Estimates for ideal, clean interfaces

R-3m BaSiF6(11-20) on Cmce KO(010) by ML-predicted r2SCAN+rVV10 => work of separation W_sep 0.39 J/m^2
AgInTe₂(110) (I-42d) covered by Ta₅Ge₃(110) (I4/mcm) by ML-predicted r2SCAN+rVV10 (remark: this method failed a lab check: work of separation) => work of separation W_sep 2.07 J/m^2
ScN(100) (Fm-3m) covered by TaNi₂(001) (I4/mmm) by ML-predicted r2SCAN+rVV10 (remark: this method failed a lab check: work of separation) => work of separation W_sep 3.51 J/m^2
Mg₂Ge(110) (Fm-3m) covered by Th(111) (Fm-3m) by ML-predicted r2SCAN+rVV10 (remark: this method failed a lab check: work of separation) => work of separation W_sep 1.74 J/m^2
KNbO₃(100) (Amm2) covered by CaGeN₂(001) (I-42d) by ML-predicted r2SCAN+rVV10 => work of separation W_sep 1.09 J/m^2
R-3m YOF(0001) on P3121 Se(10-10) by ML-predicted r2SCAN+rVV10 => work of separation W_sep 0.25 J/m^2
VH₂(111) (Fm-3m) covered by HfSi(001) (Pnma) by ML-predicted r2SCAN+rVV10 => work of separation W_sep 2.27 J/m^2
Fm-3m TiN(100) on R-3 Ba2BiSbO6(11-20) by ML-predicted r2SCAN+rVV10 (remark: this method failed a lab check: work of separation) => work of separation W_sep 1.46 J/m^2
P4/mmm TaRu(101) on Pm-3m BaZrO3(100) by ML-predicted r2SCAN+rVV10 (remark: this method failed a lab check: work of separation) => work of separation W_sep 2.55 J/m^2
YSi₂(001) (I4₁/amd) covered by TiSb₂(112) (I4/mcm) by ML-predicted r2SCAN+rVV10 => work of separation W_sep 1.45 J/m^2
Pm-3m TmTl(111) on R-3m MgAl2Se4(0001) by ML-predicted r2SCAN+rVV10 (remark: this method failed a lab check: work of separation) => work of separation W_sep 0.87 J/m^2
Mo(110) (Im-3m) covered by Ir₃Ge₇(110) (Im-3m) by ML-predicted r2SCAN+rVV10 => work of separation W_sep 3.86 J/m^2
Ni₃S₂(10-11) (R32) covered by Ru(10-10) (P6₃/mmc) by ML-predicted r2SCAN+rVV10 => work of separation W_sep 3.19 J/m^2
Cu₃Au(111) (Pm-3m) covered by Ru(0001) (P6₃/mmc) by ML-predicted r2SCAN+rVV10 => work of separation W_sep 4.11 J/m^2
Ni₃N(11-21) (P6₃22) covered by AuZn(100) (Pm-3m) by ML-predicted r2SCAN+rVV10 => work of separation W_sep 3.28 J/m^2
Rh(110) (Fm-3m) covered by MgB₂(10-10) (P6/mmm) by ML-predicted r2SCAN+rVV10 => work of separation W_sep 5.81 J/m^2